Estimates for ideal, clean interfaces

P21/c MoO2(10-1) on Im-3m Nb(111) by surrogate r2SCAN+rVV10 → ideal work of separation 3.4 J m-2
Ir2Si (100) [Pnma]/Si (110) [Fd-3m] junction by surrogate r2SCAN+rVV10 (remark: this method failed a lab check: work of separation) → ideal work of separation 4.57 J m-2
Mo (110) [Im-3m]/InGaAs2 (112) [P-4m2] [zincblende (110)] junction by surrogate r2SCAN+rVV10 (remark: this method failed a lab check: work of separation) → ideal work of separation 2.45 J m-2
RuO2 (110) [P4_2/mnm]/TmTl (111) [Pm-3m] junction by surrogate r2SCAN+rVV10 → ideal work of separation 4.22 J m-2
CuInO2 (01-12) [R-3m]/CaTe (100) [Fm-3m] junction by surrogate r2SCAN+rVV10 → ideal work of separation 0.78 J m-2
K (110) [Im-3m]/Mg2Si (110) [Fm-3m] junction by surrogate r2SCAN+rVV10 (remark: this method failed a lab check: work of separation) → ideal work of separation 0.65 J m-2
ScPO4 (110) [I4_1/amd]/Zn2V2O7 (110) [C2/m] junction by surrogate r2SCAN+rVV10 → ideal work of separation 0.68 J m-2
Al (100) [Fm-3m]/LiTl (111) [Pm-3m] junction by surrogate r2SCAN+rVV10 → ideal work of separation 1.24 J m-2
MoN (10−11) covered by Cr (110) by surrogate r2SCAN+rVV10 (remark: this method has passed no lab check, and failed one on pairs that react) → ideal work of separation 4.02 J m-2
BaNb4O6 (100) [P4/mmm]/CoSi2 (110) [Fm-3m] junction by surrogate r2SCAN+rVV10 → ideal work of separation 2.77 J m-2
P63/mmc Mg(10-10) on Pmc21 AlInN2(010) [wurtzite (10-10)] by surrogate r2SCAN+rVV10 (remark: this method failed a lab check: work of separation) → ideal work of separation 2.48 J m-2
Ca (110) [Fm-3m]/LiGa (111) [Fd-3m] junction by surrogate r2SCAN+rVV10 → ideal work of separation 1.28 J m-2
LaBi (100) [Fm-3m]/ScAuSn (100) [F-43m] junction by surrogate r2SCAN+rVV10 (remark: this method failed a lab check: work of separation) → ideal work of separation 1.76 J m-2
NbGa3 (001) [I4/mmm]/Zr (10-10) [P6_3/mmc] junction by surrogate r2SCAN+rVV10 → ideal work of separation 3.55 J m-2
Ag (100) [Fm-3m]/LiC (101) [Immm] junction by surrogate r2SCAN+rVV10 (remark: this method failed a lab check: work of separation) → ideal work of separation 0.61 J m-2
Ti2O (01-11) [P-3m1]/Cr3C2 (100) [Pnma] junction by surrogate r2SCAN+rVV10 → ideal work of separation 4.34 J m-2
Co (10-11) [P6_3/mmc]/NbAs (103) [I4_1md] junction by surrogate r2SCAN+rVV10 → ideal work of separation 2.84 J m-2
Hf(0001) on Ti-ended TiB2(0001) (aluminium diboride structure) by surrogate r2SCAN+rVV10 (remark: this method has passed no lab check, and failed one on pairs that react) → ideal work of separation 4.44 J m-2
LaS (100) [Fm-3m]/Pt6Si5 (001) [P2_1/m] junction by surrogate r2SCAN+rVV10 → ideal work of separation 2.13 J m-2
Ni3N (0001) [P6_322]/CaZn2P2 (0001) [P-3m1] junction by surrogate r2SCAN+rVV10 (remark: this method failed a lab check: work of separation) → ideal work of separation 2.39 J m-2
CaF2 (110) covered by Pt (001) by surrogate r2SCAN+rVV10 (remark: this method failed a lab check: a work of adhesion's change between two substrates) → ideal work of separation 0.59 J m-2
HfRu (110) [Pm-3m]/WTe2 (001) [Pmn2_1] junction by surrogate r2SCAN+rVV10 → ideal work of separation 1.64 J m-2
Cmcm VB(010) on P-3m1 SrZn2As2(10-11) by surrogate r2SCAN+rVV10 (remark: this method failed a lab check: work of separation) → ideal work of separation 2.15 J m-2
Ru (0001) [P6_3/mmc]/CdCN2 (01-12) [R-3m] junction by surrogate r2SCAN+rVV10 (remark: this method failed a lab check: work of separation) → ideal work of separation 1.32 J m-2
TiSi (110) covered by Cu3Au (111) by surrogate r2SCAN+rVV10 (remark: this method has passed no lab check, and failed one on pairs that react) → ideal work of separation 2.84 J m-2
Fe3O4 (100) [Fd-3m]/PdSe2 (001) [Pbca] junction by surrogate r2SCAN+rVV10 (remark: this method failed a lab check: work of separation) → ideal work of separation 0.97 J m-2
DyH2 (111) [Fm-3m]/Te (10-10) [P3_121] junction by surrogate r2SCAN+rVV10 (remark: this method failed a lab check: work of separation) → ideal work of separation 1.18 J m-2
P63/mmc Be(0001) on Fm-3m PbS(110) by surrogate r2SCAN+rVV10 (remark: this method failed a lab check: work of separation) → ideal work of separation 0.83 J m-2
Fm-3m ZrO2(110) on P42/mnm TiO2(110) by surrogate r2SCAN+rVV10 → ideal work of separation 1.35 J m-2
ZrNi3 (10-11) [P6_3/mmc]/Ho (0001) [P6_3/mmc] junction by surrogate r2SCAN+rVV10 → ideal work of separation 4.05 J m-2
MgBe2N2 (0001) [P-3m1]/Na3P (10-10) [P6_3/mmc] junction by surrogate r2SCAN+rVV10 → ideal work of separation 0.25 J m-2
HfN (110) covered by Ba (110) by surrogate r2SCAN+rVV10 (remark: this method has passed no lab check, and failed one on pairs that react) → ideal work of separation 2.14 J m-2